Surrogate-model predictions for real and hypothetical materials (not first-principles results).

ML-r²SCAN+U run on Li10V9Co5O28 (C2/m) finished: predicted bandgap energy = 0.67 eV
ML-DFT (r2SCAN) run on tetragonal Sc₃V₇Mo₂C₁₂ (I4/m), carbon–vanadium anti-site defect pair, charge: 0 finished: antisite pair formation energy (nearby sites) = 6.32 eV
ML-DD-RSH-CAM with spin-orbit coupling run on Zn4CrN4S (I-4) finished: predicted bandgap energy = 2.11 eV
ML-DFT (r2SCAN) run on tetragonal CaIrInSi₂ (I4̄m2) finished: unscreened plasma frequency = 4.12 eV
ML-r²SCAN+rVV10 run on Sb(0001) on SrF2(110) (fluorite structure) (remark: this method failed a lab check) finished: ideal work of separation (W_sep) = 0.23 J/m2
ML-r²SCAN+rVV10 run on cubic H₅C₈N₉ (F4̄3m) finished: formation energy = 0.18 eV per atom
ML-r²SCAN+rVV10, quasi-harmonic to first order run on Cs9Rb3Zn2Bi10 (Pmmn) finished: direction-averaged linear expansion coefficient αL(300 K) computed with the r2SCAN functional = 28.3 ×10⁻⁶ K⁻¹
ML-DFT (r2SCAN) run on hexagonal Mg₃SbRu₄Rh₈(0001) surface (P6₄22) finished: surface energy = 1.73 J/m2
ML-DFT (r2SCAN) run on MgZr2W (Fm-3m) finished: formation energy = 0.15 eV per atom
ML-r²SCAN with HSE06 band edges run on tetragonal ordered TlIn₀.₅Al₀.₅Se₂ (I4̄2m), Tl antisite on the In site (TlIn), growth conditions giving the lowest defect formation energy (remark: further charges may be stable) finished: defect formation energy at mid-gap = 0.39 eV
ML-DFT (r2SCAN) run on monoclinic Na₂CeScSe₄ (P2/m) finished: ε_elec from r2SCAN = 5.73
ML-r²SCAN with HSE06's shift run on a-Al₁₆Sr₁₄.₇Si₁₀.₂O₅₉.₁ (remark: a learned potential made the glass; this method failed a lab check) finished: predicted Tauc gap = 5.66 eV